# Properties predicted by machine learning for possibly hypothetical materials (not simulated directly)

| Crystal | Theory | Result |
|---|---|---|
| monolayer ZrNCl on Sn(101) | ML-r2SCAN+rVV10 | rigid work of separation 0.26 J m⁻² |
| c-BN (110) with a KAs (001) overlayer | ML-r2SCAN+rVV10 with HSE06 band edges | valence band offset ΔE_v (positive if lower in BN) 4.32 eV |